Estimated by a model fitted to DFT

When CuI (110) [F-43m] with a WN (10-12) [P-6m2] overlayer is calculated with ML-r²SCAN+rVV10 (remark: this method failed a lab check: work of separation), the work of separation is 1.93 J/m².
We ran ML-r²SCAN+rVV10 on Pnma IrSi(010) on Pnma CuSbS2(001) (remark: this method failed a lab check: work of separation) and found that its work of separation is 1.59 J/m².
When SrAu2O4 (110) [I41/a] with a BaI2 (001) [Pnma] overlayer is calculated with ML-r²SCAN+rVV10, the work of separation is 1.02 J/m².
When Be(0001) on IrO2(110) (rutile structure) is calculated with ML-r²SCAN+rVV10 (remark: this method has passed no lab check, and failed one on pairs that react), the work of separation is 3.62 J/m².
When Fm-3m TiN(100) on P-4m2 HgCdTe2(100) [zincblende (110)] is calculated with ML-r²SCAN+rVV10 (remark: this method failed a lab check: work of separation), the work of separation is 0.57 J/m².
When ZnPdF6 (0001) [R-3] with a TaSi2 (0001) [P6422] overlayer is calculated with ML-r²SCAN+rVV10 (remark: this method failed a lab check: work of separation), the work of separation is 5.01 J/m².
We ran ML-r²SCAN+rVV10 on CoSn2 (100) [I4/mcm] with a MoP (10-10) [P-6m2] overlayer and found that its work of separation is 1.49 J/m².
When Ni3S2 (10-11) [R32] with a NbIr3 (100) [Pm-3m] overlayer is calculated with ML-r²SCAN+rVV10, the work of separation is 3.58 J/m².